Read every value below as a machine-learned estimate of what the stated method would give, not as a calculation or measurement. Some random noise has been added.

Method: ML-estimated r2SCAN; property: interfacial segregation energy; structure: Zn at an interstitial site at the Si(111) face beneath a layer of Bi (arsenic type) (remark: an idealized interface); value: -1.9 eV.
In this work, the segregation energy for P substituting for Si at the interface between LaGe (relaxed from COD 7222537) and SiGe(001) (remark: an idealized interface) at the ML-estimated r2SCAN level is -0.9 eV.
Using ML-estimated r2SCAN, we find that the best-site segregation energy (interface minus semiconductor interior) for a single Nb interstitial placed at the Pt2Si-on-Si(111) interface (remark: an idealized interface) is about -2.3 eV.
With ML-estimated r2SCAN, the segregation energy (minimum dopant energy over interface sites minus its energy within the semiconductor) for an extra Pd atom between lattice sites where V3Ir (relaxed from COD 1523683) meets Ge(001) (remark: an idealized interface) is about -1.8 eV.
The best-site segregation energy (interface minus semiconductor interior) for an interstitial Pt atom at the Ge(111) face beneath a layer of Zr5Ge3 (remark: an idealized interface), according to ML-estimated r2SCAN, is -2.5 eV.
ML-estimated r2SCAN puts the interfacial segregation energy (energy at the preferred interface site, taking the semiconductor interior as zero) for the Sc interstitial at the WGe2/Si(111) interface (remark: an idealized interface) at -1.6 eV.
The ML-estimated r2SCAN value of the best-site segregation energy for a single S interstitial at the junction of Sb and SiGe(110) (remark: an idealized interface) is about -3.7 eV.
With exchange and correlation described by ML-estimated r2SCAN, the best-site segregation energy (interface minus semiconductor interior) for a single In atom replacing Si at the interface of Si3Ge(001) with an overlayer of amorphous HfO2 (remark: an idealized interface; a learned potential made the glass) is -0.59 eV.
Checked the ML-estimated r2SCAN interfacial segregation energy for one As atom in place of a host Si atom at the Si(001) face beneath a layer of Nb3Ge (remark: an idealized interface) and got about -0.9 eV.
Note on Ga substituting for Si at the plane of contact between amorphous Al0.6Si0.4O1.7 and Si(001) (remark: an idealized interface; a learned potential made the glass): best-site segregation energy with ML-estimated r2SCAN is 0.3 eV.
The value we adopt for the ML-estimated r2SCAN minimum segregation energy (interface minus semiconductor interior, at the most favourable site) of S occupying one Si site at the interface of Si(110) with an overlayer of Yb (remark: an idealized interface) is -2.5 eV.
The ML-estimated r2SCAN best-site segregation energy (interface minus semiconductor interior) for interstitial Pd at the plane of contact between TiSi and Ge(110) (remark: an idealized interface) is -1.9 eV.
